Learned estimates of DFT results for materials that may not exist (not calculations).

[ML-HSE06] C36H28CuN2O2 (#2): predicted band gap = 2.6 eV
[ML-HSE06] MoTe2O7 (P21): predicted band gap = 3.9 eV
[ML-HSE06] H27C24N7O9 (#156): predicted band gap = 2.7 eV
[ML-HSE06] KInSe2 (R-3c): predicted band gap = 2.1 eV
[ML-G0W0 with spin-orbit coupling] Ca4MgNi3O8 (P3121): predicted band gap = 4.2 eV
[ML-HSE06] Nb2O5 (diniobium pentoxide) (#12): predicted band gap = 3.6 eV
[ML-HSE06] YSb4Au3O12 (#9): predicted band gap = 1.8 eV
[ML-HSE06] Ba3Ta2VO9 (#186): predicted band gap = 2.0 eV
[ML-HSE06] V2O5·H2O (P1): predicted band gap = 3.2 eV
[ML-HSE06] TlYLi2B2S6 (#1): predicted band gap = 3.5 eV
[ML-DD-RSH-CAM] Ga2Fe4O9 (#33): predicted band gap = 4.3 eV
[ML-HSE06] ZnW2Re4Se8 (#2): predicted band gap = 1.4 eV
[ML-HSE06] NaBiNiWO6 (#4): predicted band gap = 4.0 eV
[ML-HSE06] Zr2Ru4CuGe (#123): predicted band gap = 0.0 eV
[ML-HSE06] Rb4Hf3S14 (#15): predicted band gap = 2.8 eV
[ML-HSE06] Nd2Mo3O12 (#60) (remark: 4f levels left out): predicted band gap = 5.6 eV
[ML-HSE06] Y2(SO4)3 (diyttrium trisulfate) (#14): predicted band gap = 7.7 eV
[ML-HSE06] Ti8WSn2 (#71): predicted band gap = 0.0 eV
[ML-HSE06] double perovskite barium indium niobate: predicted band gap = 5.3 eV
[ML-QSGW] TiBe2SnAs3N (#5): predicted band gap = 1.3 eV
[ML-HSE06] CsRbAl2F8 (#33): predicted band gap = 9.2 eV
[ML-HSE06] AgKIn2Te2Se2 (#5): predicted band gap = 1.6 eV
[ML-HSE06] In2BrCl (#26): predicted band gap = 1.5 eV
[ML-evGW0] Sr4Zr3WO13 (R-3c): predicted band gap = 4.8 eV
[ML-HSE06] Ba2NiPt4Ge3 (P-4m2): predicted band gap = 0.0 eV
[ML-HSE06] Sr6BiMo2SN6 (#14): predicted band gap = 0.4 eV
[ML-HSE06+D3] RaSnSb2 (#122): predicted band gap = 0.2 eV
[ML-HSE06] AlIn2SbAsP (#8): predicted band gap = 1.0 eV
[ML-HSE06] K2CeCuCl8 (P-1): predicted band gap = 2.5 eV
[ML-HSE06] Be4TaN4 (P63/mmc): predicted band gap = 0.5 eV
[ML-HSE06] Ce2Mn3NbGe3P (#162): predicted band gap = 0.0 eV
[an ML model of an optimally tuned hybrid with spin-orbit coupling] spinel lithium orthomolybdate: predicted band gap = 6.7 eV